# Predictions of a model fitted to DFT for possibly hypothetical materials

We ran ML-r2SCAN with spin–orbit coupling on CaMgGa4Bi2O12 [P-1] and found that its valence spin splitting is 0.00 meV. We ran ML-r²SCAN on Zr2RhPt [Amm2] and found that its interband ε2 (2 eV) is 20.7.